Estimates, from a fitted model

Each compound, then its ML-estimated incompressibility [GPa]
In0.5Ce0.5ScO3 | 169
NH2 | 11.8
TaHfInC | 180
CeAlSi0.2Ge0.8 | 82
Rb3ScFe3F15 | 40.9
Mg0.1Mn0.9Cr2O4 (Fd-3m, cubic) | 199